Estimated by a model fitted to DFT

Q: What does ML-r2SCAN+rVV10 give for cubic Ti<sub>2</sub>C (100) with a tetragonal Ni<sub>3</sub>P (100) overlayer?
A: The W<sub>sep</sub> is 4 J/m².

Q: What does ML-r2SCAN+rVV10 give for trigonal SrMg<sub>2</sub>N<sub>2</sub> (10-11) with a cubic Cs<sub>2</sub>SnCl<sub>6</sub> (100) overlayer?
A: The W<sub>sep</sub> is 0.2 J/m².